Machine-learning estimates, not calculations

ML-r2SCAN+rVV10 gives TaP(001) grown on BaHCl(001) (remark: this method failed a lab check: work of separation) a work of separation W_sep of 1.05 J/m^2. ML-r2SCAN+rVV10 predicts that Cmcm BaPd(010) on Fm-3m Na2Te(111) (remark: this method failed a lab check: work of separation) has a work of separation W_sep of 0.47 J/m^2.